At the ML-r²SCAN+rVV10 level, the (11-2) face of Zr<sub>6</sub>HgTe<sub>4</sub> (space group #2) shows a work function of 3.70 eV.
At the ML-r²SCAN+rVV10 level, Sn<sub>3</sub>Se<sub>5</sub> (space group #164) shows a predicted band gap of 0.00 eV.
According to ML-r²SCAN+rVV10, quasi-harmonic to first order, Y2Mg3Sb (space group Pmm2) has a mean linear thermal expansion at 300 K by r2SCAN of 14.1 10⁻⁶/K.
At the ML-r²SCAN level, LiInS<sub>2</sub>O<sub>8</sub> (space group #148) shows a shear modulus of 30.5 GPa.
According to ML-r²SCAN, PaGaSr<sub>2</sub>O<sub>6</sub> (space group #14) has an energy of formation of -3.24 eV per atom.
At the ML-r²SCAN level, AlTiPt<sub>2</sub>Ca (space group #119) shows an energy of formation of -1.01 eV per atom.
At the ML-r²SCAN+U level, the (100) face of Mo<sub>2</sub>V<sub>3</sub>O<sub>11</sub> (space group #5) shows a surface energy of 0.63 J/m².
According to ML-r²SCAN+rVV10, a-SiAlO<sub>x</sub>N<sub>y</sub> (Si:Al = 79:21, O:N = 54:46) (remark: a learned potential made the glass) has a formation energy of -2.04 eV/atom.